These calculated values have been blurred a little, so none is exact

{"compound": "polar orthorhombic HfO2", "system": "complex of magnesium at a hafnium site and nitrogen replacing an oxygen atom", "method": "approximate HSE06", "pair binding energy (Mg_Hf(-2) + N_O(-1) → Mg_Hf–N_O(-3)) [eV]": -1.03}